Machine-learning estimates, not calculations

indium antimonide (100) [F4̄3m]/tellurium dioxide (101) [P4₁2₁2] interface by ML-r2SCAN+rVV10 → work of separation 0.6 J/m²
P-6m2 LiPd(10-11) on P4/mbm Ta3B2(110) by ML-r2SCAN+rVV10 → work of separation 3.38 J/m²